Machine-learning estimates, not calculations

surrogate r2SCAN+rVV10 predicts that Pca21 HfO2(100) on Fm-3m SrO(100) has a work of separation of 1.6 J/m².
surrogate r2SCAN+rVV10 predicts that ZnS(110) [F-43m] covered by CuBr(110) [F-43m] has a work of separation of 0.8 J/m².
surrogate r2SCAN+rVV10 predicts that NiB(111) [Cmcm] covered by TbMg(110) [Pm-3m] has a work of separation of 3 J/m².
surrogate r2SCAN+rVV10 gives Hf2Ge(211) [I4/mcm] covered by Nb4AlC3(0001) [P63/mmc] a work of separation of 4.2 J/m².
surrogate r2SCAN+rVV10 predicts that Pm-3m NdCd(110) on I4/mmm VNi3(101) has a work of separation of 3.5 J/m².
surrogate r2SCAN+rVV10 gives Ar(100) [Fm-3m] covered by Mo3Ge(100) [Pm-3n] (remark: this method failed a lab check: work of separation) a work of separation of 0.2 J/m².
surrogate r2SCAN+rVV10 predicts that GaSe(0001) [P63/mmc] covered by HfRu(110) [Pm-3m] (remark: this method failed a lab check: work of separation) has a work of separation of 1.1 J/m².
surrogate r2SCAN+rVV10 predicts that MgSe(100) [Fm-3m] covered by Al(110) [Fm-3m] (remark: this method failed a lab check: work of separation) has a work of separation of 0.5 J/m².